formula  symmetry  system  functional  remark  result
HgMg4Se4S  Imm2  -  ML-GW (G0W0@r2SCAN)  -  estimated bandgap 3.14 eV
amorphous Ti53Al47 oxide  -  -  ML-r2SCAN with HSE06's shift  a learned potential made the glass; this method failed a lab check  estimated E_Tauc 4.16 eV
Sr4ScO5  P-3m1  -  ML-DFT-r2SCAN  -  shear modulus G 62 GPa
AgVWO6 (silver vanadium tungsten oxide)  P-1  migration of the O vacancy, ion charge: -2, path: the easiest  ML-r2SCAN on a learned potential's paths  -  migration energy ΔE_m 0.65 eV